ML estimates

ZrCuGa2 [P4/mmm, tetragonal], (001) slab by ML-r2SCAN => tensile surface stress averaged over directions 0.91 N/m
HfTi3Cr3Mo5 [Fd-3m], (100) surface by ML-r2SCAN => tensile surface stress averaged over directions 1.69 N/m
Rh2BiAs [I-42d, tetragonal], (101) slab by ML-r2SCAN+rVV10 => tensile surface stress averaged over directions 1.62 N/m
PbCuScTe3 [Cmcm, orthorhombic], (011) slab by ML-r2SCAN+rVV10 => tensile surface stress averaged over directions 0.33 N/m
YMgAuSe3 [C2/c, monoclinic], (001) slab by ML-r2SCAN+rVV10 => tensile surface stress averaged over directions 0.55 N/m
TbIr2Ge2 [I4/mmm, tetragonal], (101) slab by ML-r2SCAN => tensile surface stress averaged over directions 0.38 N/m
ZrSi2 (zirconium disilicide) [Fddd, orthorhombic], (131) slab by ML-r2SCAN => tensile surface stress averaged over directions 0.94 N/m
NbPdAs2 [Cmcm, orthorhombic], (131) slab by ML-r2SCAN => tensile surface stress averaged over directions 2.28 N/m
HoRhZn [P-62m], (10-10) surface by ML-r2SCAN => tensile surface stress averaged over directions 0.91 N/m
Cs2AlOHF5 [C2/m, monoclinic], (131) slab by ML-r2SCAN+rVV10 => tensile surface stress averaged over directions 0.26 N/m
Cr3FeB2 [Fmm2, orthorhombic], (001) slab by ML-r2SCAN => tensile surface stress averaged over directions 0.46 N/m
Sr6SiGe2B6O21 [I41/a], (001) surface by ML-r2SCAN => tensile surface stress averaged over directions 0.44 N/m
Ru2CrSc [Fm-3m, cubic], (110) slab by ML-r2SCAN => tensile surface stress averaged over directions 2.15 N/m
Ca2Ir2InSn3 [Cm, monoclinic], (010) slab by ML-r2SCAN => tensile surface stress averaged over directions 0.99 N/m
BiGaO3 [C2/c, monoclinic], (110) slab by ML-r2SCAN => tensile surface stress averaged over directions -0.05 N/m
olivine-type LiScSiO4, (100) slab by ML-r2SCAN => tensile surface stress averaged over directions -1.58 N/m
Ge3Te4 [C2/m], (001) surface by ML-r2SCAN+rVV10 => tensile surface stress averaged over directions 0.36 N/m
Sc4S5O [C2/m, monoclinic], (10-2) slab by ML-r2SCAN+rVV10 => tensile surface stress averaged over directions 0.51 N/m
YMg3Rh4 [R-3m, rhombohedral], (10-14) slab by ML-r2SCAN => tensile surface stress averaged over directions 1.63 N/m
Sc2Pd2Sn [P4/mbm, tetragonal], (110) slab by ML-r2SCAN => tensile surface stress averaged over directions 1.33 N/m
CaCo2Ga2 [I4/mmm], (112) surface by ML-r2SCAN => tensile surface stress averaged over directions 0.30 N/m
Zn2Sn2AsP3 [C2], (001) surface by ML-r2SCAN+rVV10 => tensile surface stress averaged over directions 1.98 N/m
PrMn2Pt2 [I4/mmm, tetragonal], (103) slab by ML-r2SCAN => tensile surface stress averaged over directions 0.98 N/m
LiZn(BH4)Cl2 [P21/m, monoclinic], (10-1) slab by ML-r2SCAN => tensile surface stress averaged over directions 0.05 N/m
InSnS3 [P-31m, trigonal], (0001) slab by ML-r2SCAN+rVV10 => tensile surface stress averaged over directions 0.01 N/m
Cu5GeP [P4/mmm, tetragonal], (101) slab by ML-r2SCAN => tensile surface stress averaged over directions 0.78 N/m
Mg3VS4 [P2/c, monoclinic], (121) slab by ML-r2SCAN+U => tensile surface stress averaged over directions 1.60 N/m
Tl6Mg3O [R-3m, rhombohedral], (01-12) slab by ML-r2SCAN => tensile surface stress averaged over directions 0.61 N/m
F5Ge3 [P63/mcm, hexagonal], (10-11) slab by ML-r2SCAN => tensile surface stress averaged over directions 0.04 N/m
Cu2MgGeTe4 [I-42m, tetragonal], (101) slab by ML-r2SCAN => tensile surface stress averaged over directions 0.03 N/m
DyCrTeO6 [P-31c, trigonal], (10-12) slab by ML-r2SCAN => tensile surface stress averaged over directions 1.09 N/m
Cs2MoO4 (caesium molybdate) [Pnma, orthorhombic], (001) slab by ML-r2SCAN => tensile surface stress averaged over directions 0.10 N/m